ML estimates for known or invented materials (not simulated directly).

At the ML-r2SCAN+rVV10 level, Al₀.₅₇Hf₀.₂₂Zr₀.₁₃Ca₀.₀₈Ox glass (remark: a learned potential made the glass) shows an energy of formation from the elements of -3.4 eV/atom.
According to ML-r2SCAN+rVV10 with HSE06 band edges, La at the Ba position in triclinic Ba₃MgSn₈As₈ in P1 (optimal growth conditions for forming the defect) (remark: further charges may be stable) has a formation energy (EF = Eg/2) of 0.6 eV.
At the ML-r2SCAN+D3 level, Se₀.₆₃Sb₀.₁₆Ge₀.₁₆As₀.₀₅ glass (remark: a learned potential made the glass) shows an estimated Eg (without band tails) of 1.7 eV.
At the ML-DFT (r2SCAN) level, a neutral missing Al atom in hexagonal BaO₂Al₉ in P6/mmm (Al-rich limit) shows a ΔEf of 0.3 eV.
At the ML-DFT (r2SCAN) level, amorphous Ti45B30Nb25 (remark: a learned potential made the glass) shows an energy of formation from the elements of -0.2 eV/atom.
According to ML-r2SCAN+rVV10, amorphous La52Y48 oxynitride with 30% N (remark: a learned potential made the glass) has an energy of formation from the elements of -3.0 eV/atom.
According to ML-r2SCAN+rVV10, Ge₀.₂₆Se₀.₂₅S₀.₂₅Sb₀.₂₄ glass (remark: a learned potential made the glass) has a density of 4.5 g/cc.
According to ML-DFT (r2SCAN), orthorhombic NaTaWN₄ in Pmn2₁ has a static εr of 28.
At the ML-DFT (r2SCAN) level, Ti4SiN2 in Cmcm shows an intrinsic resistivity at 300 K of 48 micro-ohm cm.
At the ML-r2SCAN+rVV10 level, orthorhombic MnZrSnSe₃ in Cmcm shows a ΔHf of -1.0 eV/atom.
According to ML-DFT (r2SCAN), YIr on diamond(111) has an interfacial energy of 2.7 J/m².
At the ML-HSE06 + spin-orbit coupling level, In0.6875Al0.3125As0.875Sb0.125/In0.5625Al0.4375As on InP(001) (remark: this method failed a lab check) shows a barrier height for holes going from In₀.₆₈₇₅Al₀.₃₁₂₅As₀.₈₇₅Sb₀.₁₂₅ to In₀.₅₆₂₅Al₀.₄₃₇₅As of 0.3 eV.